In4Nb3Ti3Nd4Si4 (space group P1) / ML-r2SCAN / DOS at EF 0.541 per eV per atom